Machine-learning estimates, not calculations

Formula & Method & Remark & Work of separation [J/m²] \\
\hline
cubic perovskite-type SrVO$_{3}$(110) covered by Ca(111) & surrogate r²SCAN+rVV10 & this method has passed no lab check, and failed one on pairs that react & 1.94 \\